Estimates, from a fitted model

Columns: ML-estimated bulk modulus [gigapascals]; ML-estimated hardness [gigapascals]
Rb8ZrTe3Cl24: 14.4 0.82
intermetallic HfPrZrTi: 67 2.38
Cu0.98Bi1.02O (copper bismuth oxide): 43.4 2.51
Lu2Ge4CN6: 123 12.5
Ti3Ga1.1C0.45Al1.35: 118 4.96
Rh5Si4 (rhodium silicide): 208 9.8
EuH: 28.3 1.41
intermetallic Ce0.95Gd0.05: 21.8 0.323
GdPt1.7Zn0.3: 144 5.0
As2Li4Mn: 35.2 3.02
Si0.05Ge0.95WO4: 108 11.5
CdC2Br8: 11.6 0.73
PbFe3N: 144 6.3
Pd2Mo3O: 283 8.3
KIn(SiO3)2 (C2/c): 91 7.4
BiPbO2F (I4/mmm): 55 1.93